According to ML-r²SCAN+rVV10, a V(110)/CdF₂(111) stack (remark: this method failed a lab check) has a contact angle of 105 degrees.